At the ML-r2SCAN level, Br in the Mo matrix (T = 600 K) shows a free energy of segregation to grain boundaries of -1.75 eV. According to ML-r2SCAN, Ca in the Ni matrix (T = 650 K) has a free energy of segregation to grain boundaries of -1.61 eV. At the ML-r2SCAN level, Sc in the Cu matrix (T = 450 K) shows a free energy of segregation to grain boundaries of -0.86 eV. According to ML-r2SCAN, Se in the Ag matrix (T = 650 K) has a free energy of segregation to grain boundaries of -0.32 eV. According to ML-r2SCAN, Ca in the Al matrix (T = 650 K) has a free energy of segregation to grain boundaries of -1.08 eV. At the ML-r2SCAN level, Mg in the Co matrix (T = 550 K) shows a free energy of segregation to grain boundaries of -0.53 eV. At the ML-r2SCAN level, N in the Ni matrix (T = 600 K) shows a free energy of segregation to grain boundaries of -0.85 eV. According to ML-r2SCAN, Cd in the Ni matrix (T = 550 K) has a free energy of segregation to grain boundaries of -0.73 eV. At the ML-r2SCAN level, K in the Rh matrix (T = 500 K) shows a free energy of segregation to grain boundaries of -1.75 eV. According to ML-r2SCAN, Sb in hcp Co at 900 K has a free energy of segregation to grain boundaries of -0.58 eV. At the ML-r2SCAN level, Bi in the Ag matrix (T = 650 K) shows a free energy of segregation to grain boundaries of -0.32 eV. At the ML-r2SCAN level, V in the Pt matrix (T = 750 K) shows a free energy of segregation to grain boundaries of 0.01 eV.